Estimated by a model fitted to DFT

- diamond-cubic carbon, iron interstitial migration, charge state 0: surrogate DFT-r2SCAN migration barrier 1.43 eV
- θ-alumina, tantalum interstitial migration, charge state +1: ML-estimated DFT-HSE06 migration barrier 1 eV
- SnO [P4/nmm], C migration by the interstitial mechanism, tetragonal, charge 0: ML-estimated DFT-r2SCAN migration barrier 1.31 eV
- rock salt magnesium oxide, carbon interstitial migration, charge state +2: ML-estimated DFT-r2SCAN migration barrier 2.22 eV